Estimates, from a fitted model

For each compound: ML-estimated fundamental band gap [eV]; ML-estimated total thermal conductivity [W/(m K)]; ML-estimated bulk modulus [GPa]; ML-estimated Debye characteristic temperature [K]; ML-estimated enthalpy of formation from the elements [eV per atom]
Cd2TeSe | 1.44 3.36 47.2 169 -0.60
SbP | 0.82 9.2 42.0 253 -0.04
Sc2SO11I2 | 4.59 1.46 43.7 311 -1.87
RbAs0.94P0.06F6 | 7.44 1.70 9.9 169 -2.62
In25SnO39 | 3.63 7.6 176 418 -1.89
Bi3LaTeO9 (P63, hexagonal) | 2.68 0.99 92 294 -1.75
LaMg3P3 | 1.12 3.38 59 398 -1.06
PPtS (Pbcn, orthorhombic) | 1.22 8.9 125 329 -0.60
K3Al3Sn7Se20 | 2.00 0.65 21.2 171 -0.76
Li4.96Na0.04FeO4 | 3.03 5.6 85 658 -2.02
BaO10Ti3Y2 | 3.32 1.59 139 518 -3.56
LaC3N5 | 4.41 4.72 64 377 -0.43
Ag2Se0.92S0.08 | 0.47 0.261 63 148 -0.12
CdZn2GeS4 | 2.60 1.61 49.9 274 -0.74
Sr5La3Cd9Sn2P15 | 0.91 1.19 56 276 -0.79
PrOCl0.66I0.34 | 4.60 2.44 54 254 -3.32